Learned estimates of DFT results for materials that may not exist

a-As48Se25Ge19Sb8 / ML-r²SCAN+rVV10 (remark: a learned potential made the glass) / formation energy per atom (E_form): 0.0 eV atom⁻¹
amorphous As21Te79 / ML-r²SCAN+rVV10 (remark: a learned potential made the glass) / formation energy per atom (E_form): 0.1 eV atom⁻¹
amorphous Se85Sn8Al7 oxide / ML-r²SCAN+rVV10 (remark: a learned potential made the glass) / formation energy per atom (E_form): -1.2 eV atom⁻¹
amorphous Hf63Y37 oxide / ML-r²SCAN+rVV10 (remark: a learned potential made the glass) / formation energy per atom (E_form): -3.8 eV atom⁻¹